{"compound": "a-Ge0.05Si0.16As0.25Sb0.54", "method": "ML-r2SCAN", "remark": "a learned potential made the glass", "ε(0)": 25.9}
{"compound": "BaY2S4", "space_group": "P3m1", "method": "ML-r²SCAN+rVV10", "remark": "without LO-TO splitting", "top zone-centre optical mode [1/cm]": 330}